Estimated by a model fitted to DFT

According to surrogate r2SCAN+rVV10, a MnBi(10-10) (P63/mmc)/Zr(10-11) (P63/mmc) stack has a separation work of 2.44 J m-2. According to surrogate r2SCAN+rVV10, a MnF2(110) (P42/mnm)/CdSe(10-10) (P63mc) stack has a separation work of 0.57 J m-2. According to surrogate r2SCAN+rVV10, a FePt(101) (P4/mmm)/Na2HgO2(110) (I4/mmm) stack (remark: this method failed a lab check: work of separation) has a separation work of 1.51 J m-2. At the surrogate r2SCAN+rVV10 level, a MnIr(112) (P4/mmm)/YCu5(10-10) (P6/mmm) stack shows a separation work of 3.41 J m-2.